Calculated results with some random noise added

## β-Ga2O3, Mg_Ga-V_Ga pair
approximate HSE06 results
remark: Mg_Ga–v_Ga(-3) may not be converged; Mg_Ga–v_Ga can rearrange into a lower defect; the host may rearrange around v_Ga(-2); v_Ga can rearrange into a lower defect
binding energy (positive if they attract) (Fermi level at mid-gap): -0.67 eV

## polar orthorhombic HfO2, F occupying one O site with Sc occupying one Hf site as its nearest neighbour
approximate HSE06 results
complex binding energy, F_O(+1) + Sc_Hf(-1) → F_O–Sc_Hf(0): 0.6 eV

## B4 ZnO, Li_Zn substitution beside Ga in place of one Zn atom
approximate HSE06 results
remark: a level of Li_Zn(0) may be missing; Li_Zn probably holds its hole too weakly here
E_B (neutral): 3.14 eV

## zircon, ZrSiO4, La_Zr substitutional defect immediately neighbouring N on the O sublattice
approximate HSE06 results
complex binding energy, La_Zr(-1) + N_O(+2) → La_Zr–N_O(+1): 0.93 eV

## Hf0.5Zr0.5O2 in hafnia's polar orthorhombic form, with Hf and Zr in alternate (001) planes, aluminum on the zirconium site paired with substitutional lanthanum on the zirconium sublattice
approximate HSE06 results
remark: the host may rearrange around Al_Zr–La_Zr(0)
charge-neutral pair binding energy: 1.52 eV

## 3C-SiC, C on Si's site next to O on C's site
approximate HSE06 results
binding energy (positive if they attract) (Fermi level at the valence band's top): 1.61 eV

## wurtzite AlN, Ca on Al's site next to Mg on Al's site
approximate HSE06 results
binding energy (positive if they attract) (Ca_Al(0) + Mg_Al(-1) → Ca_Al–Mg_Al(-1)): 0.35 eV

## InGaZnO4 in P2/m, nearest-neighbour configuration of Zn at a site normally held by Ga and the Sn-on-Ga substitution, an ordered alloy
approximate HSE06 results
charge-neutral pair binding energy: 2.53 eV